Rough figures, taken from calculations and perturbed at random

| Compound | Case | Theory | Migration energy in the (1 1 1) plane [eV] |
|---|---|---|---|
| fluorite-type calcium fluoride | arsenic hopping between interstitial positions, 1- charge state | approximate DFT-r2SCAN | 0.48 |